Surrogate-model predictions

Within ML-predicted HSE06, the nearest-neighbour pair of Ca on the Zn sublattice and substitutional La on the In site in crystalline InGaZnO4, with Ga and Zn ordered in rows (remark: shallow levels aren't counted) is found to have a +1/0 ionization level above the VBM of 0.21 eV. A complex of an extra, interstitial lithium atom and an extra, interstitial nitrogen atom in wurtzite ZnO in P63mc was studied in ML-predicted HSE06, where its pair binding energy for a Fermi level at the conduction band's bottom equals 1.15 eV.